At 300 K, Mg0.98Fe0.02O2H2 has an ML-estimated C_33 of 43.5 GPa.